Provenance: each value below was estimated by a machine-learned model emulating the named method, and none was calculated or measured. Some random noise has been added.

For a complex of the Mo_i defect and a single Ba atom replacing Si at nearest-neighbour separation in silicon, estimated HSE06 gives the binding energy (energy released when two neutral defects form a neutral pair) as 2.7 eV.
The estimated HSE06 pair dissociation energy (energy needed to split the neutral pair into isolated neutral defects) for SiGe (F-43m) with Ca at a site normally held by Si sitting right next to the O_Si substitutional defect is 2.2 eV.
Estimated HSE06 predicts the trap binding energy (last interstitial only, all species neutral, positive if trapped) for interstitial vanadium trapped by a complex of one vacancy and two P on adjoining lattice sites in Si to be 3.2 eV.
[estimated HSE06] The total cluster binding energy for the dopant-decorated vacancy Bi2AlV in silicon (remark: all defects neutral) is about 4.8 eV.
The table lists the estimated HSE06 neutral-pair binding energy (positive when the pair is more stable than its separate neutral parts) for the Cd_Ge substitutional defect in the first coordination shell of H at a site normally held by Si in SiGe as about 1.7 eV.
Note that the estimated HSE06 defect binding energy (pair and separate parts all uncharged, positive means bound) for Co at a site normally held by Si and the S interstitial in adjacent positions in the SiGe (F-43m) lattice is 1.3 eV.
The estimated HSE06 functional places the binding energy (separated minus paired, all defects neutral) for Ge containing interstitial Na and the Hf_Ge substitutional defect as nearest neighbours at 0.50 eV.
Estimated HSE06 predicts the pair dissociation energy (energy needed to split the neutral pair into isolated neutral defects) for a single Mg atom replacing Ge and a substitutional Li atom in adjacent positions in the germanium lattice to be 1.8 eV.
[estimated HSE06] The defect-defect binding energy for one Li atom in an interstitial position paired with Be substituting for Si at nearest-neighbour distance in silicon (remark: all defects neutral) is 1.8 eV.
